hexagonal Mg (0001)/TaN (10-11) (P-62m) junction
functional: ML-r2SCAN+rVV10
remark: this method failed a lab check
interfacial work of separation: 2.01 J m-2

Al3 Cu6 Hf2 Sc1 [Fm-3m]
functional: ML-r²SCAN
resistivity ρ at 300 K: 25.9 μΩ-cm

monolayer antimonene on Ag(111)
functional: ML-r2SCAN+rVV10 with HSE06 band edges
remark: this method failed a lab check
n-SBH: 0.59 eV

Cs2 Cu2 S4 Th1 [C2/m], (20-1)-oriented surface
functional: ML-r²SCAN
ionization potential: 2.81 eV

amorphous La65Al23Hf12 oxide
functional: ML-r2SCAN+rVV10
remark: a learned potential made the glass
per-atom formation energy: -3.63 eV/atom

Pm-3m ZrRh3(111) on Fm-3m HfO2(111)
functional: ML-r2SCAN+rVV10
remark: this method failed a lab check
interfacial work of separation: 1.87 J m-2

Ni2SnAs [Pmma], (001) surface
functional: ML-RPBE
E_ads(O) from RPBE: 1.15 eV

As6 Ca10 O24 S1 [P-3]
functional: ML-r²SCAN
remark: without LO-TO splitting
maximum zone-center phonon frequency (no LO-TO splitting): 902 1/cm

Hf5Sn3 contact to Ge (110)
functional: ML-r²SCAN
areal energy density of the interface: 0.08 J m-2

Al12 Cr2 Ti1 W3 [Cmcm]
functional: ML-PBEsol
shear modulus: 102 GPa

β-Al0.75In0.5Ga0.75O3/β-Ga1.75In0.25O3 grown on β-Ga2O3(010)
functional: an ML model of a dielectric-dependent hybrid with spin–orbit coupling
remark: this method failed a lab check
conduction band lineup (β-In0.25Ga1.75O3 measured from β-Al0.75In0.5Ga0.75O3): -0.19 eV

O9 Sr2 W2 Zn1 [P-1], (01-2)-oriented surface
functional: ML-r²SCAN
ionization potential: 6.97 eV